Estimated by a model fitted to DFT

Q: What does surrogate HSE06 give for the nearest-neighbour configuration of Be substituting for In and substitutional Ca on the In site in bixbyite In2O3?
A: The binding energy (positive if they attract) (Be_In(+1) + Ca_In(-1) → Be_In–Ca_In(0)) is 1.1 eV.

Task: estimate the ML-HSE06 result for C on O's site next to interstitial K in α-Al2O3 (R-3c).
Answer: binding energy for all-neutral constituents 5.3 eV

Task: estimate the ML-estimated HSE06 result for H at an interstitial site as a nearest neighbour of Ge occupying one Si site in 3C-SiC.
Answer: energy lowering upon pairing, Ge_Si(0) + H_i(-1) → Ge_Si–H_i(-1) -0.09 eV

Task: estimate the surrogate HSE06 result for the Cl_As-H_i pair in zinc-blende GaAs.
Answer: binding energy (positive if they attract) (Fermi level at mid-gap) 1.13 eV

Q: What does ML-HSE06 give for Fe on Zr's site next to S on O's site in monoclinic ZrO2?
A: The E_B (neutral) is 1.6 eV.

Task: estimate the surrogate HSE06 result for F on As's site next to Si on As's site in cubic BAs (F-43m).
Answer: binding energy (attraction positive) for F_As(-1) + Si_As(-1) → F_As–Si_As(-2) 0.01 eV

Task: estimate the ML-estimated HSE06 result for substitutional B on the C site paired with O at an interstitial site at nearest-neighbour distance in diamond (C).
Answer: binding energy (Fermi level at mid-gap) 0.28 eV

Q: What does ML-predicted HSE06 give for a F interstitial beside a Ca atom occupying a Sn site in rutile SnO2?
A: The binding energy for Ca_Sn(0) + F_i(0) → Ca_Sn–F_i(0) is 1.34 eV.

Task: estimate the surrogate HSE06 result for the 1NN complex of one Mn atom in an interstitial position with one Be atom in an interstitial position in β-Si3N4.
Answer: binding energy (positive if they attract) (Be_i(0) + Mn_i(+1) → Be_i–Mn_i(+1)) 1.62 eV

Task: estimate the ML-estimated HSE06 hybrid DFT result for Mg on Ga's site next to interstitial vanadium (V, which isn't a vacancy) in wurtzite GaN (P63mc).
Answer: association energy for neutral defects (positive means attraction) 3.69 eV

Task: estimate the surrogate HSE06 result for an interstitial C atom as a nearest neighbour of one Y atom in place of a host Al atom in wurtzite AlN.
Answer: charge-conserving binding energy for Y_Al(0) + C_i(+4) → Y_Al–C_i(+4) 0.47 eV

Q: What does surrogate HSE06 give for Fe in place of one Hf atom paired with Sn replacing a Hf atom in HfO2 (Pca21)?
A: The binding energy for E_F pinned at the host's own trapped hole's level is 0.03 eV.